Estimates for ideal, clean interfaces

Task: estimate the surrogate r²SCAN+rVV10 result for P63/mmc PtSn(10-10) on Pm-3m SrMnO3(100) (remark: this method failed a lab check: work of separation).
Answer: W_sep 1.79 J m⁻²

Task: estimate the surrogate r²SCAN+rVV10 result for D03 LaMg3(111)/cubic HfB12(111).
Answer: W_sep 4.27 J m⁻²

Q: What does surrogate r²SCAN+rVV10 give for a film of La(111) on MgWO4(010) (remark: this method failed a lab check: a work of adhesion's change between two substrates)?
A: The W_sep is 1.25 J m⁻².

Task: estimate the surrogate r²SCAN+rVV10 result for Cu3Au-type HfIr3(100)/stannite-type Ag2ZnSnS4(001) (remark: this method failed a lab check: work of separation).
Answer: W_sep 2.58 J m⁻²

Q: What does surrogate r²SCAN+rVV10 give for orthorhombic Sb2Se3(101)/tetragonal PbTiO3(100)?
A: The W_sep is 0.32 J m⁻².

Task: estimate the surrogate r²SCAN+rVV10 result for cubic PrB6(111)/cubic TiRu(100).
Answer: W_sep 3.61 J m⁻²

Q: What does surrogate r²SCAN+rVV10 give for orthorhombic Ni3B(001)/orthorhombic ZnGeN2(100) (remark: this method failed a lab check: work of separation)?
A: The W_sep is 3.17 J m⁻².

Q: What does surrogate r²SCAN+rVV10 give for Pmmn Cu3Al(100) on Cmcm SrSn(010)?
A: The W_sep is 1.36 J m⁻².

Q: What does surrogate r²SCAN+rVV10 give for hexagonal Hf3Al3C5(0001)/full-Heusler Co2FeAl(100)?
A: The W_sep is 3.95 J m⁻².

Q: What does surrogate r²SCAN+rVV10 give for cubic RuAl(100)/rhombohedral RbHoS2(0001) (remark: this method failed a lab check: work of separation)?
A: The W_sep is 0.51 J m⁻².

Task: estimate the surrogate r²SCAN+rVV10 result for Pbcn V2C(110) on R-3m PdCoO2(0001).
Answer: W_sep 5.73 J m⁻²

Task: estimate the surrogate r²SCAN+rVV10 result for hexagonal AlB2(0001)/tetragonal Ti4O5(100).
Answer: W_sep 3.34 J m⁻²

Q: What does surrogate r²SCAN+rVV10 give for α-W(110)/hexagonal GaN(10-10) (remark: this method failed a lab check: work of separation)?
A: The W_sep is 3.09 J m⁻².

Q: What does surrogate r²SCAN+rVV10 give for bct In(110)/Cu3Au-type HfIr3(100)?
A: The W_sep is 3.6 J m⁻².

Task: estimate the surrogate r²SCAN+rVV10 result for hexagonal VB2(10-11)/matlockite-type CaHBr(001) (remark: this method failed a lab check: work of separation).
Answer: W_sep 0.3 J m⁻²

Q: What does surrogate r²SCAN+rVV10 give for B1 MgO(100)/chalcopyrite MgGeP2(001)?
A: The W_sep is 0.35 J m⁻².